Approximate values: calculated results with some random noise added.

Evaluating the grain boundary segregation energy for the lowest-energy site for Re in the Ru matrix (T = 800 K) with approximate DFT-r2SCAN gives about -0.06 eV.
As for As in the Ru matrix (T = 550 K), the grain boundary segregation energy for the lowest-energy site with approximate DFT-r2SCAN comes out at -1.21 eV.
If you need the grain boundary segregation energy for the lowest-energy site for Hf in the Ti matrix (T = 700 K), approximate DFT-r2SCAN gives about -0.25 eV.
For the grain boundary segregation energy for the lowest-energy site of Au in Ru at 900 K, approximate DFT-r2SCAN yields about -1.0 eV.
Q: What is the approximate DFT-r2SCAN grain boundary segregation energy for the lowest-energy site for Se in the Ti matrix (T = 900 K)? A: -0.8 eV.
In the approximate DFT-r2SCAN description of C in the W matrix (T = 700 K), the grain boundary segregation energy for the lowest-energy site is about -3.26 eV.
